Estimates, from a fitted model

compound | ML-estimated energy gap [electron volts]
InBi2Se4Cl: 1.1
Sr3V3ClO10: 3.0
Cs2AgBiBr5I (Fm-3m, cubic): 2.2
Cu2ScMnSe4: 1.2
Al0.08Ga1.92O3: 5.0
LiYbS2: 2.7
LiCu2.97Ni0.03ZrO4: 2.4
Sr2NdNbO6: 3.9
V0.1W1.9S7: 1.6
CaEuHf2O6: 2.6
TlDyO0.1S1.9: 2.0
CsTb1.8In0.2Ag3Se5 (Cmcm, orthorhombic): 1.7
Fe1.98Co0.02O3: 2.1
Mo0.14W0.86O2: 1.0
Sc2Ba9Te6Se6: 1.9
Cd3H2WSe4O15: 4.3
Dy(CuO)3: 2.2
GdMgAsO (P4/nmm): 1.9
Sr3AsN: 1.2
KSm(CO3)2: 5.8
Na4Ge2Te4.85Se0.15: 1.6
AuIBr6: 1.8
Be0.85Ba0.15Se: 3.4
Cs3PtBr5: 2.2